Every entry in this file is a machine-learned estimate of what the listed functional would return, not a calculated or measured result. Some random noise has been added.

For La(111)/Hf-ended aluminium diboride-type HfB2(0001) with 1.2e15 atoms/cm² of C between film and substrate (remark: this method has passed no lab check, and failed one on pairs that react), surrogate r2SCAN+rVV10 gives the work of separation as 3.9 J/m².
When TiN(001) on Ni2B(101) (CuAl2 structure) with H at 3.8 atoms per nm² trapped beneath the film (remark: this method has passed no lab check, and failed one on pairs that react) is treated with surrogate r2SCAN+rVV10, the film-substrate work of separation (including relaxation, with the impurity remaining on the surface where it is more stable) is 2.16 J/m².
Surrogate r2SCAN puts the relaxed work of adhesion for a film of Au(001) on FeB-type TiSi(110) with 7.2e14 atoms/cm² of B at the interface (remark: not checked against measurements) at about 1.8 J/m².
For the relaxed separation work (lower of the values for leaving the impurity on the film or on the substrate) for In(101) on C49-type ZrSi2(001) with a sheet density of 6.4e14 S atoms per cm² trapped beneath the film (remark: not checked against measurements), the surrogate r2SCAN value is 0.5 J/m².
Q: What is the surrogate r2SCAN+rVV10 relaxed film-substrate work of separation for the interface between Au(001) and Hf-ended orthorhombic perovskite-type SrHfO3(101) containing Cr at 12.1 atoms per nm² (remark: this method failed a lab check: a work of adhesion's change between two substrates)? A: 1.9 J/m2.
Within the surrogate r2SCAN+rVV10 approximation, the interfacial work of separation (both surfaces relaxed, impurity retained by the one that binds it more strongly) for Au(001) bonded to WO3(001) (monoclinic tungsten trioxide structure) with 3.7e14 atoms/cm² of C in between (remark: this method failed a lab check: a work of adhesion's change between two substrates) takes the value 0.8 J/m².
For reference, the surrogate r2SCAN relaxed separation work (lower of the values for leaving the impurity on the film or on the substrate) for a layer of CuPd(110) on a substrate of MgF2(101) (rutile structure) with F at a dose of 7.9e14 cm^-2 sandwiched between them (remark: not checked against measurements) is 0.7 J/m².
Evaluating the interfacial work of separation for the Au(001)/rhombohedral MoB2-type MoB2(10-14) boundary decorated with Cl at a dose of 4.3e14 cm^-2 (remark: this method has passed no lab check, and failed one on pairs that react) with surrogate r2SCAN+rVV10 gives about 0.8 J/m2.
